Approximate values: calculated results with some random noise added.

When the interface of InGaSb (In content 37.5%) with AlSb (substrate: In0.3125Al0.6875Sb(001)) is treated with approximate HSE06 with spin–orbit coupling, the conduction band discontinuity ΔEc (positive if higher in the second layer) is about 0.7 eV.
In the case of a pair made of a N-on-S substitution and a Mo-on-W substitution in 2H-WS2, the complex binding energy (energy released on pairing) for neutral defects from approximate HSE06 is about -0.31 eV.
System: I4_1/a BaWO4(001) on top of R-3m RbLuO2(0001); functional: approximate r²SCAN+rVV10 with HSE06 band edges; conduction band discontinuity ΔEc (positive if higher in the film): -4.24 eV.
In this work, the partitioning energy (bulk AlN minus bulk GaN) for the AlN/GaN(0001) heterostructure with an interfacial N atom replaced by Bi (2.85×10¹⁴/cm²) at the approximate HSE06 level is 1.9 eV.
Within the approximate r²SCAN (Ansatz, on a learned potential's structure, mesh ang: 24) approximation, the per-defect segregation energy for a Σ3(111) grain boundary in W with C in hole 1 takes the value -2.95 eV.
In the case of the P4/mmm CuAu(101)/R3c LiTaO3(11-20) interface (remark: this method failed a lab check: a barrier's change between two metals on one substrate), the ΦBp from approximate r²SCAN+rVV10 with HSE06 band edges is about 4.0 eV.
